# Machine-learning estimates for possibly hypothetical materials (not simulated directly)

## La4NiO8 (Cmmm), (010) surface, from the bulk band edges
ML-r2SCAN+U results
E_vac − E_VBM: 4.78 eV

## ZrSnF₆ (I2₁3, no. 199)
ML-DFT-HSE06 results
high-frequency dielectric constant: 2.74

## PTeO₄ (100) (I4₁md, no. 109)
ML-DFT-r2SCAN results
r²SCAN adsorption energy of H₂O: -0.91 eV

## LiMg(SO₄)F (Pmma, no. 51)
ML-r2SCAN+U and HSE06 results
ε_s: 6.55

## amorphous Ti₀.₉₂Lu₀.₀₈O₁.₉₆
ML-DFT-r2SCAN results
remark: a learned potential made the glass
low-frequency dielectric constant: 30.3

## cubic LaMg₂ (110)/cubic RbH (100)
ML-r2SCAN+rVV10 with HSE06 band edges results
remark: this method failed a lab check
electron injection barrier: 0.55 eV

## monoclinic Mg₃P₂O₈ (011) grown on tetragonal AgLaOS (001)
ML-r2SCAN+rVV10 with HSE06 band edges results
valence band offset (Mg₃P₂O₈ relative to AgLaOS): -4.30 eV

## Pm-3m KMgF3(100) on P4/nmm WO3(001)
ML-r2SCAN+rVV10 with HSE06 band edges results
valence band offset (KMgF₃ relative to WO₃): -0.42 eV

## junction between ZnS₁₋ₓSeₓ (x = 0.8125) and InₓGa₁₋ₓP (x = 0.1875) on a (001) In₀.₆₂₅Ga₀.₃₇₅P substrate
ML-HSE06+SOC results
remark: this method failed a lab check
conduction band offset (In₀.₁₈₇₅Ga₀.₈₁₂₅P relative to ZnS₀.₁₈₇₅Se₀.₈₁₂₅): 0.04 eV

## Hf₂ReZn (100) (Fm3̄m, no. 225)
an ML model of the study of adsorption in HSE06+D4 (starting from r2SCAN's structures) results
HSE06-D4 adsorption energy of CO: -3.26 eV

## amorphous As₃₅Sn₃₀Te₃₅
ML-r2SCAN+rVV10 results
remark: a learned potential made the glass
modulus of elasticity: 27.9 GPa

## Mg5Ga3 (I4/mcm)
ML-DFT-r2SCAN results
compression modulus: 50.2 GPa

## MnFe₂Co₄O₁₀ (I4/m, no. 87)
ML-r2SCAN+U and HSE06 results
high-frequency dielectric constant: 5.74

## Mg2HgZnS4 (I-42m), Al on Zn's site
ML-DFT-HSE06 results
remark: further charges may be stable
(+/0) CTL above the VBM: 2.79 eV

## GeBi4Pb2S9 (Aem2), carriers: both
ML-HSE06 with spin-orbit coupling where it matters, over all directions results
electron effective mass m*: 0.33 m0

## La₇BiS₅ (Cmcm, no. 63)
ML-r2SCAN+rVV10 results
bare plasma frequency ω_pl: 2.19 eV

## ScAs₃PbS₉ (R3, no. 146)
ML-r2SCAN+rVV10 results
rigidity modulus: 11.0 GPa

## amorphous SnO₂-MgO-WO₃ (33 mol% MgO and 22 mol% WO₃, balance SnO₂)
ML-r2SCAN+rVV10 results
remark: a learned potential made the glass
formation energy relative to the pure elements: -2.20 eV per atom

## BaHgF₄ (C2/c, no. 15)
ML-DFT-r2SCAN results
high-frequency dielectric constant: 2.67

## CdTi(BO₃)₂ (101̄7) (R3̄, no. 148)
ML-r2SCAN+U results
γ_surf: 0.87 J/m^2

## RbTlIn2Br6 (P21/m)
ML-DFT-HSE06 results
estimated energy gap: 3.12 eV

## Fr3Rb3Ti2F12 (Pm)
ML-r2SCAN+U results
remark: without LO-TO splitting
highest optical phonon frequency at Γ: 535 1/cm

## La₂AlN₃ (001) (C2/c, no. 15), from the bulk band edges
ML-DFT-HSE06 results
E_vac − E_VBM: 4.60 eV

## AuGa₂/ZnO (101̄0) Schottky contact
ML-DFT-r2SCAN results
γ_int: 0.67 J/m^2

## amorphous Si69Al21Ge10 oxide
ML-r2SCAN with HSE06's shift results
remark: a learned potential made the glass; this method failed a lab check
estimated optical band gap E_g from the Tauc plot: 5.91 eV

## amorphous Ga₄₄Ir₉Ta₄₇
ML-DFT-r2SCAN results
remark: a learned potential made the glass
material density: 13.23 g/cm3

## Ta₃Mo₃ReRu (Ia3̄, no. 206)
ML-DFT-r2SCAN results
rigidity modulus: 123 GPa

## Y₈AuIn₇O₂₄ (P1̄, no. 2), Zr at the Y position (Zr_Y)
ML-r2SCAN with HSE06 band edges results
remark: further charges may be stable
(0/−) CTL above the VBM: 2.73 eV

## Mg₄RhIn₃ (112) (P4/mmm, no. 123)
ML-DFT-r2SCAN results
workfunction: 3.87 eV

## Si0.75Ge0.25/Si on GaAs(110)
ML-HSE06+SOC results
remark: this method failed a lab check
conduction band offset (Si relative to Si₀.₇₅Ge₀.₂₅): -0.14 eV

## amorphous Si91Zr9 oxynitride with 23% N
ML-DFT-r2SCAN results
remark: a learned potential made the glass
low-frequency dielectric constant: 5.65

## junction between Al₀.₀₆₂₅Ga₀.₉₃₇₅P₀.₅Sb₀.₅ and Ge₁₋ₓSnₓ (x = 0.125) on a (110) Ge substrate
ML-HSE06+SOC results
remark: this method failed a lab check
valence band offset (Al₀.₀₆₂₅Ga₀.₉₃₇₅P₀.₅Sb₀.₅ relative to Ge₀.₈₇₅Sn₀.₁₂₅): -0.51 eV